These calculated values have been blurred a little, so none is exact.

For a-Ni0.50Si0.50/Si interface model 3 with Sb_Si in plane 1 (site 1, 4 Si in the first shell), the shift of the electron barrier at the approximate r²SCAN (VASP, relaxed) level of theory is -0.33 eV.
For a-Ti0.50(Si,Ge)0.50/Si0.5Ge0.5 interface model 4 with S_Ge in plane 5 (site 3, first shell of 1 Ge and 3 Si), the shift of the electron barrier at the approximate HSE06 with spin–orbit coupling level of theory is -0.6 eV.
Approximate HSE06 with spin–orbit coupling | Al for Ge in plane 1 (site 3, with 2 Ti, 1 Ge and 2 Si as neighbours) at a contact of amorphous Ti0.33(Si,Ge)0.67 on Si0.5Ge0.5, sample 3 | shift of the electron barrier | about 0.24 eV
Density functional theory with approximate HSE06 with spin–orbit coupling puts the shift of the electron barrier for the Si-site tin dopant surrounded by 4 Ti and 3 Ge within amorphous Ti0.62(Si,Ge)0.38 in contact with Si0.5Ge0.5 (site 1, sample 3) at 0.1 eV.
